Machine-learning estimates, not calculations

Q: What does ML-predicted HSE06 give for a silicon self-interstitial next to a vanadium interstitial in silicon?
A: The pairing energy for (Si<sub>i</sub>–vanadium<sub>i</sub>) (q = +1) formed from Si<sub>i</sub> (q = 0) + vanadium<sub>i</sub> (q = +1) (energy cost of separating the pair) is 2.25 eV.

Task: estimate the ML-estimated HSE06 result for P substituting for O paired with a N atom at an interstitial site in monoclinic HfO2 (P21/c).
Answer: association energy for P_O(+3) + N_i(+1) → P_O–N_i(+4) 2.66 eV

Task: estimate the ML-HSE06 result for C on O's site next to Sn on Al's site in α-Al2O3.
Answer: association energy for C_O(+4) + Sn_Al(+1) → C_O–Sn_Al(+5) -1.22 eV

Task: estimate the ML-estimated HSE06 result for S on N's site next to interstitial Cl in bulk hexagonal BN.
Answer: binding energy (positive if they attract) (between neutral defects) 3.29 eV

Q: What does ML-predicted HSE06 give for a Na interstitial beside Li replacing an Al atom in wurtzite AlN?
A: The binding energy for Li_Al(-2) + Na_i(+1) → Li_Al–Na_i(-1) is 1.94 eV.

Q: What does ML-HSE06 give for the Se_O-Y_Zr pair in monoclinic ZrO2?
A: The binding energy in the neutral charge state is 1.4 eV.